# Learned estimates of DFT results for possibly hypothetical materials

ML-DFT-r2SCAN run on In₂CuAgSn₂S₈ (C2) finished: electronic dielectric permittivity εel (r2SCAN meta-GGA) = 7.69
ML-r2SCAN+rVV10 run on hexagonal Ti(0001) on an orthorhombic Cu₂GeTe₃(010) substrate (remark: this method failed a lab check) finished: ideal work of separation (W_sep) = 2.59 J m-2
ML-DFT-r2SCAN run on Pt3Bi on amorphous HfSiO4 with 4.5 O/nm² between them (remark: a learned potential made the glass; this method failed a lab check) finished: effective work function (EWF) = 5.57 eV
ML-DFT-r2SCAN run on SiAlTaOx glass (Si:Al:Ta = 44:31:25) (remark: a learned potential made the glass) finished: form. energy = -2.96 eV atom⁻¹
ML-DFT-HSE06 run on RuTeSe (P21/c) finished: clamped-ion dielectric permittivity ε(∞) = 14.8
ML-DFT-r2SCAN run on O in Ni at 450 K finished: Gibbs free energy of grain boundary segregation = -1.33 eV
ML-DFT-r2SCAN run on crystalline Zr3TiC4 on amorphous Al2O3 with 2 O/nm² between them (remark: a learned potential made the glass) finished: work of separation with slabs frozen at the interface geometry = 3.27 J m-2
ML-r2SCAN+rVV10 run on cubic Ba₃SnO(110) on a rock-salt MgO(100) substrate, coincidence cell 2 (remark: this method failed a lab check) finished: ideal work of separation (W_sep) = 0.29 J m-2